Estimates, from a fitted model

Each compound, then its ML-estimated formation enthalpy per atom [eV atom⁻¹]
Nd2MgMnS5 | -1.91
ZnI5Br3 | -0.37
K$_{2}$DyCl$_{5}$ | -2.47
CdBi | 0.01
Cs$_{2}$BaTi$_{2}$Cl$_{4}$O$_{16}$ | -1.31
Al2Cs3H11Mg | -0.32
Sb2Te5 | -0.06
NdSeF | -3.16
PtH (platinum monohydride) | 0.09
SnTe$_{2}$ (tin ditelluride) (P2$_{1}$/c, monoclinic) | -0.20
CaMn$_{2}$AsO$_{6}$ | -2.26
Ti$_{2}$S$_{6}$Sn | -1.13
NI | 0.57
NaCo(SO4)2 | -1.65
C$_{3}$Cd | 0.55
Ba$_{4}$AsPS | -1.49
Y$_{5}$S$_{7}$ (C2/m, monoclinic) | -2.38
Sc$_{4}$CO$_{4}$ | -3.13
K4SnMoCl12 | -1.65
CuCo | 0.07
Gd$_{2}$Te | -1.13
Tb6Ti6SnO23 | -3.50
Fe$_{2}$CuSe$_{3}$Br | -0.44
La$_{2}$Ni | -0.22